Values estimated by a neural network for real and hypothetical materials (not first-principles results).

ML-r²SCAN + spin-orbit coupling run on orthorhombic SnBeO3 in Pnma finished: spin-splitting parameter α of the valence band = 0.0000 eV Å
ML-r²SCAN + spin-orbit coupling run on monoclinic Fr6H3BrF2 in C2/m finished: spin-splitting parameter α of the valence band = 0.0000 eV Å
ML-r²SCAN + spin-orbit coupling run on monoclinic OsSi2P4 in Cc finished: spin-splitting parameter α of the valence band = 0.1833 eV Å
ML-r²SCAN + spin-orbit coupling run on trigonal Hg2MgF6 in P-31m finished: spin-splitting parameter α of the valence band = 0.0000 eV Å
ML-r²SCAN + spin-orbit coupling run on PbHfCl6 in P-31c finished: spin-splitting parameter α of the valence band = 0.0000 eV Å
ML-r²SCAN + spin-orbit coupling run on LiScP2S6 in P-31c finished: spin-splitting parameter α of the valence band = 0.0000 eV Å
ML-r²SCAN + spin-orbit coupling run on HgBi2Te4 in C2/m finished: spin-splitting parameter α of the valence band = 0.0000 eV Å
ML-r²SCAN + spin-orbit coupling run on Cs6K9Sb2P3O20 in Cmm2 finished: spin-splitting parameter α of the valence band = 0.0597 eV Å
ML-r²SCAN + spin-orbit coupling run on C4H12Cl2O8SeU in C2/m finished: spin-splitting parameter α of the valence band = 0.0000 eV Å
ML-r²SCAN + spin-orbit coupling run on orthorhombic NbCsTl2Te4 in Fddd finished: spin-splitting parameter α of the valence band = 0.0000 eV Å
ML-r²SCAN + spin-orbit coupling run on monoclinic Th2Rb3KI12 in C2/m finished: spin-splitting parameter α of the valence band = 0.0000 eV Å
ML-r²SCAN + spin-orbit coupling run on triclinic Mg2Zn4P4Ru2O19 in P-1 finished: spin-splitting parameter α of the valence band = 0.0000 eV Å
ML-r²SCAN + spin-orbit coupling run on tetragonal SnCu2Li2ClF7 in P4/nmm finished: spin-splitting parameter α of the valence band = 0.0000 eV Å
ML-r²SCAN + spin-orbit coupling run on CsLa(SO4)2 in P21/c finished: spin-splitting parameter α of the valence band = 0.0000 eV Å
ML-r²SCAN + spin-orbit coupling run on RbLaS2 in R-3m finished: spin-splitting parameter α of the valence band = 0.0000 eV Å
ML-r²SCAN + spin-orbit coupling run on orthorhombic Y4As2S9 in Pbcn finished: spin-splitting parameter α of the valence band = 0.0000 eV Å
ML-r²SCAN + spin-orbit coupling run on monoclinic Bi2NdLi3S6 in C2/m finished: spin-splitting parameter α of the valence band = 0.0000 eV Å
ML-r²SCAN + spin-orbit coupling run on AgH3B5O3S in F222 finished: spin-splitting parameter α of the valence band = 0.0569 eV Å
ML-r²SCAN + spin-orbit coupling run on rhombohedral CdH18C22Cl2O9 in R3m finished: spin-splitting parameter α of the valence band = 0.0349 eV Å
ML-r²SCAN + spin-orbit coupling run on monoclinic C12H14InF6N6Ac in C2/c finished: spin-splitting parameter α of the valence band = 0.0000 eV Å
ML-r²SCAN + spin-orbit coupling run on rhombohedral Rb5Fr3H8 in R-3m finished: spin-splitting parameter α of the valence band = 0.0000 eV Å
ML-r²SCAN + spin-orbit coupling run on monoclinic Y2H8S6BrN3 in P21 finished: spin-splitting parameter α of the valence band = 0.0891 eV Å
ML-r²SCAN + spin-orbit coupling run on rhombohedral NiIn7Sc9B14O47 in R-3 finished: spin-splitting parameter α of the valence band = 0.0000 eV Å
ML-r²SCAN + spin-orbit coupling run on RbFrCa2As2 in P4mm finished: spin-splitting parameter α of the valence band = 0.1197 eV Å